Neural-network predictions (not first-principles results).

Q: What does ML-r²SCAN give for Al2Ir2Ba (space group I4/mmm, No. 139)?
A: The ΔHf is -0.71 eV atom⁻¹.

Task: estimate the ML-r²SCAN result for NaIn2Co2S8 (space group P6mm).
Answer: ΔHf -0.54 eV atom⁻¹

Task: estimate the ML-r²SCAN result for Sc3LaS6 (space group P21/m, No. 11).
Answer: ΔHf -2.27 eV atom⁻¹

Q: What does ML-r²SCAN give for Ga3Cd2ScS8 (space group P42/mnm, No. 136)?
A: The ΔHf is -1.03 eV atom⁻¹.